crystal & space group & functional & result \\
\hline
TiPd$_{2}$O$_{6}$ & P6$_{3}$/mmc & ML-r2SCAN & ion-clamped dielectric constant (r²SCAN) 9.0 \\
GdNi$_{2}$Sb & P$\bar{6}$m2 & ML-r2SCAN & bulk modulus B$_{0}$ 114 GPa \\
IrHfNbSe6 & P42nm & ML-r2SCAN & conduction-band effective mass 0.87 m_e \\
AlPt4B & P6/mmm & ML-r2SCAN & shear elastic modulus 59 GPa \\